ML estimates for real and hypothetical materials (not calculations)

Calculations on FeNbO3 (space group P-1) with ML-r²SCAN yield a shear modulus of elasticity of 54 GPa.